Formula & Space group & Theory & Bulk modulus [GPa] \\
\hline
HgGaAlGeAs$_{4}$ & I$\bar{4}$ & ML-r2SCAN meta-GGA & 68 \\
Mn$_{2}$Cu$_{3}$Ni$_{14}$Rh$_{5}$ & R$\bar{3}$m & ML-r2SCAN meta-GGA & 203 \\
Lu$_{15}$Al$_{15}$Cr$_{2}$Si$_{16}$S$_{16}$ & Pc & ML-r2SCAN+rVV10 & 89 \\
AlTi2O5 & P21/c & ML-r2SCAN meta-GGA & 210 \\
TaW$_{2}$Se$_{2}$S$_{4}$ & P3m1 & ML-r2SCAN+rVV10 & 55 \\
MnRh$_{2}$Zn & P4/mmm & ML-r2SCAN meta-GGA & 189 \\
Gd$_{2}$ZrGaCuS$_{6}$ & P2$_{1}$/c & ML-r2SCAN meta-GGA & 64 \\
KIr$_{3}$O$_{6}$F$_{3}$ & C2 & ML-DFT (PBEsol) & 94 \\
Zr$_{4}$Ba$_{3}$ & Pmmm & ML-DFT-LDA & 27.2 \\
SrICl & P3m1 & ML-r2SCAN meta-GGA & 12.6 \\
Ba8AgAu2 & C2/m & ML-r2SCAN meta-GGA & 12.1 \\
SrCu$_{16}$Be$_{7}$SnSi$_{7}$Te$_{32}$ & P$\bar{4}$2m & ML-r2SCAN meta-GGA & 55 \\
Zn$_{4}$HgO$_{5}$ & C2/m & ML-r2SCAN meta-GGA & 160 \\
Sc$_{10}$Te$_{4}$Se$_{6}$S$_{5}$ & P2$_{1}$/m & ML-r2SCAN meta-GGA & 42.6 \\
Ca$_{6}$Pa$_{2}$Ag$_{3}$Ge$_{5}$ & P$\bar{3}$m1 & ML-r2SCAN meta-GGA & 55 \\
NbMo$_{3}$C$_{3}$ & Pm$\bar{3}$m & ML-r2SCAN meta-GGA & 324 \\